Bi (bismuth) [R-3m, No. 166], Sn in dilute solid solution | ML-r²SCAN+rVV10 | solution energy relative to the elemental solute: 0.2 eV
CuYCaSe<sub>2</sub>S [Cmcm, No. 63] | ML-r2SCAN meta-GGA | bulk modulus B<sub>0</sub>: 59 GPa
lithium chromium antimonide LiCrSb [I222, No. 23] | ML-r²SCAN+rVV10 | bulk modulus B<sub>0</sub>: 45 GPa
amorphous Al–Si–Zn–O–N (20 at.% Al, 15.8 at.% Si, 6.8 at.% Zn, 35.6 at.% O and 21.8 at.% N) | ML-r²SCAN+rVV10 (remark: a learned potential made the glass) | volumetric mass density: 3.3 g/cm³
Pm-3m TmMg(110) on Pnnm RuP2(001) | ML-r²SCAN+rVV10 with HSE06 band edges (remark: this method failed a lab check; 4f levels left out) | φ<sub>Bn</sub>: 0.5 eV
Al<sub>2</sub>Cu<sub>2</sub>TeS<sub>3</sub> [C2, No. 5], (110) surface plane | ML-r²SCAN+rVV10 | surface energy per unit area: 0.6 J/m2
1T-TaS<sub>2</sub> contact to ML GaSe | ML-r²SCAN+rVV10 | unrelaxed work of separation W<sub>sep</sub>: 0.3 J/m2
crystalline VW/a-ZrO<sub>2</sub> gate stack | ML-r2SCAN meta-GGA (remark: a learned potential made the glass; this method failed a lab check) | effective work function: 3.8 eV
amorphous Co64Si21P15 | ML-r2SCAN meta-GGA (remark: a learned potential made the glass) | volumetric mass density: 7.3 g/cm³
SnMg<sub>2</sub>SiSb<sub>4</sub> [I-4, No. 82] | ML-r2SCAN meta-GGA | shear modulus: 20 GPa
Mg in Ir at 750 K | ML-r2SCAN meta-GGA | Gibbs energy of GB segregation: -0.4 eV
La<sub>6</sub>Ca<sub>10</sub>Se<sub>2</sub>O<sub>17</sub> [Cm, No. 8] | ML-r2SCAN meta-GGA | CBM effective mass: 0.9 m_0